Surrogate-model predictions

Calculations on interstitial Cu with a single O vacancy as its nearest neighbour in m-HfO2 with ML-predicted HSE06 yield a complex binding energy for total charge +4 of -0.62 eV. With ML-estimated HSE06, we obtain for a complex of an extra Li atom between lattice sites and interstitial Li at nearest-neighbour separation in diamond cubic Si (Fd-3m) a binding energy of the pair in charge state +2 of -0.39 eV. With ML-predicted HSE06, we obtain for a nearest-neighbor pair of Sr substituting for Al and C on the Al site in α-Al2O3 a binding energy of the pair in charge state -2 of 0.45 eV. With ML-estimated HSE06, we obtain for C in place of one Si atom paired with substitutional Mg on the Si sublattice in beta-Si3N4 (P63/m) a reaction energy gain for C_Si(0) + Mg_Si(-1) → C_Si–Mg_Si(-1) of 1.2 eV. Calculations on a vacancy on the O sublattice paired with one In atom in an interstitial position at nearest-neighbour distance in crystalline InGaZnO4, with Ga and Zn ordered in rows with estimated HSE06 yield a binding energy of the +2 complex of 1.52 eV. Calculations on Mg on Hf's site next to interstitial O in Hf0.5Zr0.5O2 in hafnia's polar orthorhombic form, with Hf and Zr in alternate (001) planes with estimated HSE06 yield a binding energy associated with Mg_Hf(-1) + O_i(+2) → Mg_Hf–O_i(+1) of 1.67 eV. With estimated HSE06, we obtain for Fe on Ti's site next to Fe on Ti's site in tetragonal SrTiO3 a reaction energy gain for Fe_Ti(+1) + Fe_Ti(+1) → Fe_Ti–Fe_Ti(+2) of 0.05 eV. With ML-HSE06, we obtain for the Cl_C-F_Si complex in 3C-SiC a binding energy (positive if they attract) (between neutral defects) of 4.51 eV. Calculations on a single Li interstitial immediately neighbouring As at a site normally held by Ga in zinc-blende GaAs with surrogate HSE06 yield a binding energy of the pair in charge state -1 of 0.37 eV. With ML-HSE06, we obtain for a complex of tantalum replacing a molybdenum atom and a nitrogen atom at an interstitial site in 2H-MoS2 (P63/mmc) an energy lowering upon pairing, Ta_Mo(-1) + N_i(0) → Ta_Mo–N_i(-1) of 0.21 eV. Calculations on a complex of one Al atom in place of a host Ge atom and In occupying one Ge site at nearest-neighbour separation in Ge-I with estimated HSE06 yield a binding energy (positive if they attract) (Fermi level at mid-gap) of -0.64 eV. With estimated HSE06, we obtain for one Zr atom in place of a host Ge atom immediately neighbouring the Al-on-Ge substitution in alpha-quartz GeO2 an energy lowering upon pairing, Al_Ge(-1) + Zr_Ge(0) → Al_Ge–Zr_Ge(-1) of -0.04 eV. Calculations on a nearest-neighbor pair of Zn in place of one Ga atom and a Te atom occupying an O site in β-Ga2O3 with surrogate HSE06 yield a binding energy (positive if they attract) (Te_O(+2) + Zn_Ga(-1) → Te_O–Zn_Ga(+1)) of 1.4 eV. With ML-HSE06, we obtain for boron in place of one zirconium atom next to magnesium on the zirconium site in baddeleyite (ZrO2) an energy released by the reaction B_Zr(-1) + Mg_Zr(0) → B_Zr–Mg_Zr(-1) of 1.15 eV. With ML-predicted HSE06, we obtain for a complex of a single Ag atom replacing Zn and the P-on-Zn substitution at nearest-neighbour separation in B4 ZnO a reaction energy gain for Ag_Zn(-1) + P_Zn(+1) → Ag_Zn–P_Zn(0) of 0.87 eV. Calculations on In on the Ga site paired with Si substituting for N in wurtzite GaN with estimated HSE06 yield a binding energy (positive if they attract) (In_Ga(0) + Si_N(+3) → In_Ga–Si_N(+3)) of 0.73 eV. With ML-HSE06, we obtain for a nearest-neighbor pair of a Sn_La substitution and a Si atom occupying a La site in rhombohedral LaAlO3 a binding energy of the pair in charge state +2 of 0.4 eV. With ML-HSE06, we obtain for an In atom occupying an O site next to a Co_i interstitial in cubic In2O3 a binding energy of the pair in charge state +2 of 0.77 eV. Calculations on the nearest-neighbour pair of C at a site normally held by O and Ga on the Sn sublattice in rutile SnO2 with ML-estimated HSE06 yield a binding energy (attraction positive) for C_O(+4) + Ga_Sn(-1) → C_O–Ga_Sn(+3) of 2.92 eV. With surrogate HSE06, we obtain for the nearest-neighbour pair of Ti at a site normally held by In and Ge occupying one In site in ZB InP a binding energy (positive if they attract) (Fermi level at mid-gap) of -0.29 eV. Calculations on the 1NN complex of Ga occupying one Si site with Zn occupying one Si site in α-quartz SiO2 (P3221) with surrogate HSE06 yield a binding energy (positive if they attract) (between neutral defects) of 1.29 eV.